These calculated values have been blurred a little, so none is exact

At the approximate HSE06 level, the Si-F pair (Si_{C}–F_{C}) in 4H-SiC in P6_3mc, No. 186 shows a binding energy Eb (positive = bound) for (F_{C}–Si_{C}) (q = +3) from F_{C} (q = +3) + Si_{C} (q = 0) of 0.35 eV.
According to approximate HSE06, the Si-Al pair (Si_{Hf}–Al_{Hf}) in monoclinic HfO2 has a binding energy Eb (positive = bound) for (Al_{Hf}–Si_{Hf}) (q = -1) from Al_{Hf} (q = -1) + Si_{Hf} (q = 0) of 1 eV.
According to approximate HSE06, the H-H pair (H_{i}–H_{i}) in hexagonal BN has a binding energy Eb (positive = bound) for (H_{i}–H_{i}) (q = 0) from H_{i} (q = -1) + H_{i} (q = +1) of 2.84 eV.
At the approximate HSE06 level, the vacancy-Zn pair (V_{Ga}–Zn_{Ga}) in GaAs (remark: Zn_Ga–v_Ga can rearrange into a lower defect; v_Ga can rearrange into a lower defect) shows a binding energy Eb (positive = bound) for (Zn_{Ga}–V_{Ga}) (q = -2) from Zn_{Ga} (q = -1) + V_{Ga} (q = -1) of -0.26 eV.
At the approximate HSE06 level, the Y-F pair (Y_{Al}–F_{O}) in alpha-Al2O3 in R-3c, No. 167 shows a binding energy Eb (positive = bound) for (F_{O}–Y_{Al}) (q = -1) from F_{O} (q = -1) + Y_{Al} (q = 0) of 1.52 eV.
At the approximate HSE06 level, the Na-Ge pair (Na_{i}–Ge_{Si}) in α-quartz SiO2 in P3_221, No. 154 shows a binding energy Eb (positive = bound) for Fermi energy at the valence band edge of 0.09 eV.
According to approximate HSE06, the Fe-Zn pair (Fe_{i}–Zn_{Si}) in Si has a binding energy Eb (positive = bound) for neutral defects of 1.92 eV.